Rough figures, taken from calculations and perturbed at random.

In the approximate HSE06+SOC description of Si₀.₅Ge₀.₅ contacted by amorphous Ti₀.₃₃(Si,Ge)0.67 (sample 4) with Ga in place of Ge at site 3 of plane 5 (neighboring atoms: 1 Ge, 3 Si), the n-SBH change is about 1.1 eV.
For the binding energy of the complex for neutral pair from neutral constituents (positive = bound) for the vacancy–Zn complex (V_P–Zn_Ga) in Ga1 P1 (remark: v_P can rearrange into a lower defect), the approximate HSE06 value is about 2.27 eV.
The table lists the approximate r²SCAN+rVV10 with HSE06 band edges VBM of the film relative to the substrate for the monoclinic YNbO₄(010)/wurtzite-derived Zn₂PN₃(100) heterojunction as about -1.7 eV.
Estimated binding energy of the complex for (F_O-W_Hf)× from F_O• + W_Hf′ (positive = bound) for the W–F complex (W_Hf–F_O) in Hf1 O4 Zr1 (Pc, no. 7, alloy in an ordered configuration) (approximate HSE06): 0.7 eV.
Approximate HSE06 puts the binding energy of the complex for neutral pair from neutral constituents (positive = bound) for O on S's site next to Re on Mo's site in 2H-MoS2 (P63/mmc) (remark: the donor level of Re_Mo is probably too deep) at 0.2 eV.
Turning to P substituting for Ge in plane 1 at the interface of amorphous Ti₀.₅₀(Si,Ge)0.50 on Si₀.₅Ge₀.₅ (site 3, with 1 Ti, 2 Ge and 2 Si neighbors, sample 17), the approximate HSE06+SOC segregation energy relative to the bulk amounts to -1.0 eV.
The approximate r2SCAN prediction for the segregation energy at the most favorable site of platinum containing dissolved tellurium at 450 kelvin is about -1.05 eV.
Our approximate r²SCAN+rVV10 with HSE06 band edges estimate of the VBM of the film relative to the substrate for the orthorhombic Sr₂Si(100)/4H SiC(10-10) heterojunction is about 1.13 eV.
Using approximate r2SCAN, we find that the binding energy of the complex for (Al_Zn-Si_Ga)•• from Al_Zn• + Si_Ga• (positive = bound) for the Si–Al complex (Si_Ga–Al_Zn) in Ga1 In1 O4 Zn1 (P2/m, no. 10, alloy in an ordered configuration) is about -0.2 eV.
Going by approximate r2SCAN, the E(+2/+1) - E_VBM for the vacancy–Al complex (V_O–Al_Sc) in bixbyite Sc₂O₃ should be 2.86 eV.
For the Nb–La complex (Nb_Zr–La_Zr) in monoclinic ZrO₂ (P2₁/c, no. 14), the binding energy of the complex for EF at midgap (positive = bound) expected from approximate HSE06 is 0.2 eV.
The short answer is that the approximate PBE0 E(+1/0) - E_VBM for the F–Hf complex (Fᵢ–Hf_Si) in α-quartz SiO₂ (remark: Hf_Si–F_i(+1) can rearrange into a lower defect; the host may rearrange around Hf_Si–F_i(0); Hf_Si–F_i can rearrange into a lower defect; the host may rearrange around Hf_Si–F_i(+1)) is about 0.9 eV.
As for the Se-on-Si defect in atomic layer 2 (site 2, next to 4 Si atoms) of the Si/amorphous Ni₀.₅₀Si₀.₅₀ junction, sample 4, the segregation energy relative to the bulk with approximate r²SCAN (VASP, unrelaxed) comes out at -1.23 eV.
System: the cubic SrTiO₃(100)/tetragonal Sr₂ZnN₂(001) heterojunction; functional: approximate r²SCAN+rVV10 with HSE06 band edges; CBM of the film relative to the substrate: about 0.0 eV.
Result for the Na–N complex (Naᵢ–N_O) in alpha-quartz SiO₂ (remark: the host may rearrange around N_O–Na_i(-2); some electrons of N_O–Na_i(-2) may be the host's own), approximate PBE0 level, E(0/−2) - E_VBM: about 7.8 eV.
Property: segregation energy relative to the bulk; system: substitutional Ga on Si site 11 (6 Ti, 1 Ge and 2 Si neighbors) in the amorphous Ti₀.₅₀(Si,Ge)0.50 contact layer on Si₀.₅Ge₀.₅ (sample 4); approximate r²SCAN (VASP, relaxed) value: 0.0 eV.
The entry for the Ga-on-Si substitution with 3 Ti, 2 Ge and 1 Si neighbours at the a-Ti₀.₆₂(Si,Ge)0.38-on-Si₀.₅Ge₀.₅ contact (layer 1, site 1, sample 3) records the approximate r²SCAN (VASP, relaxed) segregation energy relative to the bulk as about -0.67 eV.
This section concerns Nb on Zr's site next to a vacancy of O in monoclinic ZrO2 (P21/c), whose binding energy of the complex for (Nb_Zr-V_O)′′ from Nb_Zr′ + V_O′ (positive = bound) in approximate HSE06 is 0.5 eV.
